Output of a DFT surrogate (not simulated directly).

With ML-HSE, we obtain for As incorporated on the Si sublattice (AsSi) in monoclinic Au2 Mg1 S1 Si1 Te3 [Cm, No. 8] (remark: further charges may be stable) a (0/−) level relative to the valence band maximum of 0.67 eV.
Calculations on amorphous Ge56Te36Se8 with ML-r²SCAN+rVV10 (remark: a learned potential made the glass) yield a formation energy per atom of 0.07 eV atom⁻¹.
Calculations on the (001) surface of UO3 [I41/amd] with ML-r²SCAN yield an ionization potential (IP) of 7.91 eV.
Calculations on trigonal As3 F18 In1 [P-3c1, No. 165] with ML-r²SCAN+rVV10 yield a m$_{h}$ of 25.6 m₀.
Calculations on Ni2Ga3 on N-terminated diamond(110) with ML-r²SCAN yield an interface energy of 5.07 J/m2.
With ML-r²SCAN, we obtain for a neutral Te vacancy in Hf3V2Cr6Te3Ir3 [Cm] (Te-rich) a formation energy of 3.34 eV.
Calculations on PbI$_{2}$ monolayer in contact with Pt(111) with ML-r²SCAN+rVV10 yield a W$_{ad}$ (unrelaxed) of 0.57 J/m2.
Calculations on a neutral Ag vacancy defect (VAg) in monoclinic Ag2 S2 Sn1 Te2 Zn1 [C2, No. 5] (Ag-rich) with ML-r²SCAN+rVV10 yield a formation energy of 0.46 eV.
Calculations on monoclinic B3 O3 Ti4 Zr2 [C2/m, No. 12] with ML-r²SCAN yield an estimated bandgap of 0.00 eV.
Calculations on bilayer TaCoTe$_{3}$ with ML-r²SCAN+rVV10 (remark: this method failed a lab check) yield a separation energy per unit area of 0.339 J/m2.
With ML-r²SCAN, we obtain for Ba2Ca4Ni9Ag3Ge8Te4 [P-43m] an estimated bandgap of 0.00 eV.
Calculations on amorphous Mg2Nd2O5 on GaN with ML-r²SCAN with hybrid band edges (remark: a learned potential made the glass; this method failed a lab check; 4f levels left out) yield an E$_{c}$(Mg$_{2}$Nd$_{2}$O$_{5}$) - E$_{c}$(GaN) of 1.28 eV.